# A fitted model's guesses (not simulated directly)

When monoclinic CoHgKCl5 [C2/c] is calculated with ML-r2SCAN+U+rVV10, the estimated bandgap energy is 2.5 eV.
We ran ML-r²SCAN on triclinic K2Ti6SiPb2O18 [P1] and found that its formation energy is -2.8 eV/atom.